* C12H12CdCl2Hf2O2 (P-1), H-site vacancy (V_H): ML-HSE06 (remark: further charges may be stable) transition level above valence band (0/-1) 3.37 eV
* RbNaRe2O8 (Pmn21): ML-HSE06 predicted band gap 5.73 eV
* VSe2Br2 bilayer: ML-r²SCAN+rVV10 (remark: this method failed a lab check) work of separation 0.229 J/m²
* B1 K1 Li2 S3(100) slab (Pnma), from the bulk band edges: ML-HSE06 ionization energy 5.41 eV
* amorphous W71Si29 oxide: ML-r²SCAN+rVV10 (remark: a learned potential made the glass) formation energy -2.38 eV/atom
* Al1 Au1 Cd2 Se4 (Pmn21), Au vacancy (V_Au) diffusion, ion charge: 1, path: the easiest: ML-r²SCAN on a learned potential's paths migration barrier 0.92 eV
* Bi1 O5 Pb1 V1 (C2/m): ML-r2SCAN formation energy -1.92 eV/atom
* a-(Ga2O3)0.88(In2O3)0.12: ML-r2SCAN (remark: a learned potential made the glass) static dielectric constant 11.8
* Nb1 Rh1(101) slab (Pnma): ML-r2SCAN work function 4.28 eV
* C6H8Cl2O2S (P-1): ML-r²SCAN+rVV10 mean electron effective mass 5.4 m_e
* Sc5Si3/Si(001), with segregated P: ML-r2SCAN interface energy 0.46 J/m²
* P63/mmc Re(10-10) on P4/nmm CaHBr(001): ML-r²SCAN+rVV10 (remark: this method failed a lab check) work of separation 0.52 J/m²